## La3Mg3Si2 [Pnma]
ML-r2SCAN results
shear modulus of elasticity: 29.7 GPa

## CuH11C5N3O7 [P-1, no. 2]
ML-r²SCAN+rVV10 results
effective hole mass: 20.4 m0

## GaNaRb2I4 [P2/m, no. 10]
ML-r²SCAN+rVV10 results
remark: without LO-TO splitting
top zone-centre optical mode: 146 1/cm

## amorphous Si36Se64
ML-r²SCAN+D3 results
remark: a learned potential made the glass
ΔE_f: -0.38 eV per atom

## BaCa3Ac4 [P4/mmm]
ML-r2SCAN results
plasma energy ħω_p: 2.12 eV

## Co2Ca3N3 [I4/mmm, no. 139], neutral V_N defect, N-rich limit
ML-r2SCAN results
defect formation enthalpy ΔH_f: 2.38 eV

## Ca7H12Br2 [P2_1, no. 4]
ML-r2SCAN results
shear modulus of elasticity: 29.8 GPa

## HfRaO3 [Pm-3m, no. 221], Ra hopping between interstitial positions, ion charge: 2, path: the easiest
ML-HSE06 on a learned potential's paths results
migration energy barrier: 0.62 eV

## Al2Ca3N4 [R-3c, no. 167]
ML-r2SCAN results
bulk modulus B_0: 118 GPa

## Ca2LaZn [I-4]
ML-r2SCAN results
shear modulus of elasticity: 14.4 GPa

## a-Si0.7Sr0.3O1.074N0.418
an ML model of a learned potential results
density ρ: 3.23 g/cc

## ZnSc6S4 [Cmcm]
ML-r2SCAN results
plasma energy ħω_p: 2.48 eV

## vacancy-ordered double perovskite Cs2ZrCl6(111) with a TiSi2(001) [Fddd] overlayer
ML-r²SCAN+rVV10 with HSE06 band edges results
remark: this method failed a lab check
electron injection barrier: 0.64 eV

## Cr7Ta6 [R-3m, no. 166], Ta hopping between interstitial positions, path: the easiest
ML-r²SCAN on a learned potential's paths results
migration energy barrier: 0.81 eV

## junction between KTa0.25Sb0.75O3 and KTa0.75Sb0.25O3, (001) orientation, at the in-plane lattice constant of PbTiO3
an ML model of a dielectric-dependent hybrid with spin–orbit coupling results
remark: this method failed a lab check
ΔE_c (KTa0.75Sb0.25O3 relative to KTa0.25Sb0.75O3): 1.01 eV

## InLaSr2Fr2N9 [P6_3/mmc, no. 194]
ML-r²SCAN+rVV10 results
bulk modulus B_0: 56 GPa

## InMg2CuSe4 [P-1, no. 2]
ML-r2SCAN results
ΔE_f: -0.97 eV per atom

## monolayer ZrNCl on In(001)
ML-r²SCAN+rVV10 with HSE06 band edges results
remark: this method failed a lab check
electron injection barrier: 0.18 eV

## MgLiN [P4_2/mmc, no. 131]
ML-r2SCAN results
ΔE_f: -0.68 eV per atom

## rhombohedral RbErS2(10-14) with an orthorhombic AuSn4(001) overlayer
ML-r²SCAN+rVV10 results
remark: this method failed a lab check
work of separation (WoS): 0.52 J/m^2

## Cmcm Zr3AlN(001) on Pm-3m SrHfS3(110), fit 2
ML-r²SCAN+rVV10 with HSE06 band edges results
remark: this method failed a lab check
electron injection barrier: -0.45 eV

## Al(111) in contact with diamond-type C(001)
ML-r²SCAN+rVV10 with HSE06 band edges results
electron injection barrier: 4.37 eV

## orthorhombic Ag2BaSnS4(001) with a rhombohedral Bi2Te3(0001) overlayer
ML-r²SCAN+rVV10 with HSE06 band edges results
ΔE_v (Bi2Te3 relative to Ag2BaSnS4): -0.30 eV

## VTaFeAl3 [R-3m], (11-20) surface
ML-r2SCAN results
specific surface energy: 2.09 J/m^2